{"compound": "Pt₂Ga₂VYbLa", "space_group": "P6₃mc", "method": "ML-r2SCAN", "plasma frequency [eV]": 2.03}
{"compound": "Ca₄P₂Se", "space_group": "Cmmm", "system": "(201) surface plane", "method": "ML-RPBE", "adsorption energy of N by RPBE [eV]": 0.61}
{"compound": "MgAg₂S₂", "space_group": "I4̄2d", "method": "ML-HSE06", "estimated band gap [eV]": 1.86}
{"compound": "amorphous Sc71Si29 oxynitride with 21% N", "method": "ML-r2SCAN", "remark": "a learned potential made the glass", "estimated gap with tail states [eV]": 3.25}